crystal; symmetry; method; zero-frequency electronic refractive index
Cs4Cu2Cd5S8; C2; ML-r2SCAN+rVV10 shifted to the HSE06 gap; 2.18
trigonal As2K2S6Se; #147; ML-r2SCAN+rVV10 shifted to the HSE06 gap; 2.51
trigonal CrH6KRb2; #164; ML-r2SCAN shifted to the HSE06 gap; 1.63
monoclinic GaVO4 (gallium vanadate); #13; ML-r2SCAN shifted to the HSE06 gap; 2.46
Cs8As2Te; P21/c; ML-r2SCAN+rVV10 shifted to the HSE06 gap; 2.43
monoclinic HoO6Rh3; #12; ML-r2SCAN shifted to the HSE06 gap; 2.46
tetragonal BrCl5Cs2Re; #107; ML-r2SCAN+rVV10 shifted to the HSE06 gap; 1.87
orthorhombic NiO6TiY2; #42; ML-r2SCAN+U shifted to the HSE06 gap; 2.10
NaSeH; C2221; ML-r2SCAN shifted to the HSE06 gap; 1.89
rhombohedral Cl6KNa2Sb; #146; ML-r2SCAN+rVV10 shifted to the HSE06 gap; 1.80
monoclinic AgBi2K5; #8; ML-r2SCAN+rVV10 shifted to the HSE06 gap; 2.74
orthorhombic Br4O4ScY3; #47; ML-r2SCAN+rVV10 shifted to the HSE06 gap; 1.94
Mg2MnHfSe5; Cmc21; ML-r2SCAN+rVV10 shifted to the HSE06 gap; 2.65
orthorhombic Bi2O7Ra2; #74; ML-r2SCAN+rVV10 shifted to the HSE06 gap; 2.26
ZnAu2F8; P4/mcc; ML-r2SCAN shifted to the HSE06 gap; 1.69
CaCrF5; C2/c; ML-r2SCAN+U shifted to the HSE06 gap; 1.460
monoclinic Cl4K2RbTl; #10; ML-r2SCAN+rVV10 shifted to the HSE06 gap; 1.68
monoclinic CO9Sr4Tl2; #8; ML-r2SCAN shifted to the HSE06 gap; 1.93
orthorhombic SSe3Si4; #31; ML-r2SCAN+rVV10 shifted to the HSE06 gap; 3.74
monoclinic BiClMoO4; #8; ML-r2SCAN+U shifted to the HSE06 gap; 2.13
K2RbMg3Br6Cl3; P1; ML-r2SCAN shifted to the HSE06 gap; 1.69
triclinic C20H22F2N2O2; #2; ML-r2SCAN+rVV10 shifted to the HSE06 gap; 1.75
cubic F6K2NaV; #225; ML-r2SCAN+U shifted to the HSE06 gap; 1.443
monoclinic Cl8NaRuSb2; #12; ML-r2SCAN+rVV10 shifted to the HSE06 gap; 2.15